crystal & symmetry & method & surface energy [J/m2] \\
\hline
ordered Ta$_{0.5}$Nb$_{2.5}$Pt(112) slab & #115 & ML-r2SCAN & 2.59 \\
P$_2$TeO$_8$(100) slab & #14 & ML-r2SCAN & 0.38 \\
VNbN$_2$(10$\bar{1}$3) slab & #194 & ML-r2SCAN & 2.29 \\
InRa$_2$Si$_3$Sb$_2$F$_{13}$(110) slab & #132 & ML-r2SCAN & 0.19 \\
Fe$_2$Sr$_3$O$_6$(102) slab & #139 & ML-r2SCAN & 1.02 \\
RhAl$_8$(301) slab & #139 & ML-r2SCAN & 0.99 \\
ReRh$_4$Ge$_3$(111) slab & #140 & ML-r2SCAN & 1.66 \\
Ti$_3$NiBa$_2$O$_9$(10$\bar{1}$4) slab & #147 & ML-r2SCAN & 0.93 \\